Estimated by a model fitted to DFT

Compound; Method; Remark; Work of separation [J/m²]
Na(110)/Gd2Ti2O7(110) interface; ML-r²SCAN+rVV10; this method failed a lab check: work of separation; 0.9
Im-3m Ta(110) on F-43m LiZnN(100); ML-r²SCAN+rVV10; this method failed a lab check: work of separation; 2.46
GaTe(20-1)/Ar(100) interface; ML-r²SCAN+rVV10; -; 0.14
TmAu(100)/FeSn(10-10) interface; ML-r²SCAN+rVV10; -; 2.85
Cmc21 WP2(010) on Fm-3m Ag(110); ML-r²SCAN+rVV10; -; 1.46
Rh(001) on an AlN(11−20) (wurtzite type) substrate; ML-r²SCAN+rVV10; this method failed its lab check; 2.7
HgIn(10-14)/Ti(10-10) interface; ML-r²SCAN+rVV10; -; 2.72
Ni(001) on a TaB(111) (CrB type) substrate; ML-r²SCAN+rVV10; this method has passed no lab check, and failed one on pairs that react; 4.68
ZrMo2(110)/Y2O3(110) interface; ML-r²SCAN+rVV10; this method failed a lab check: work of separation; 2.2
Ni3Sn4(001)/Ga2Se3(010) interface; ML-r²SCAN+rVV10; this method failed a lab check: work of separation; 1
Pm-3m Ni3Si(110) on P42/mnm SnO2(110); ML-r²SCAN+rVV10; this method failed a lab check: work of separation; 2.14
F-43m BeTe(100) on Aem2 Bi2TeO5(100); ML-r²SCAN+rVV10; -; 1.03
NiAl(110) on a HfO2(101) (tetragonal zirconia structure) substrate; ML-r²SCAN+rVV10; this method failed a lab check: a work of adhesion's change between two substrates; 0.95
P-3m1 Nd2O3(0001) on F-43m GaN(111)A; ML-r²SCAN+rVV10; -; 2.56
ZnO(11-20)/BeAl2O4(101) interface; ML-r²SCAN+rVV10; -; 1.68
Pm-3m RuAl(110) on Fm-3m HfB12(110); ML-r²SCAN+rVV10; -; 5.28
Y2BiO2(101)/HfS3(001) interface; ML-r²SCAN+rVV10; this method failed a lab check: work of separation; 0.92
Ra(100)/NdAlO3(10-14) interface; ML-r²SCAN+rVV10; this method failed a lab check: work of separation; 0.93
Pb(001) on a Bi2O3(010) (bismite type) substrate; ML-r²SCAN+rVV10; this method failed a lab check: a work of adhesion's change between two substrates; 0.41
YIr2(100)/Ru(10-10) interface; ML-r²SCAN+rVV10; -; 4.43
Im-3m Fe(100) on R-3 BaSnF6(11-20); ML-r²SCAN+rVV10; this method failed a lab check: work of separation; 0.61
P4/mmm FePd(001) on P63/mmc Ti3Al(0001); ML-r²SCAN+rVV10; -; 4.6
Cr2AlC(0001)/Ba5Nb4O15(0001) interface; ML-r²SCAN+rVV10; this method failed a lab check: work of separation; 0.61
Al(100)/Cu2ZnGeTe4(001) interface; ML-r²SCAN+rVV10; this method failed a lab check: work of separation; 1.11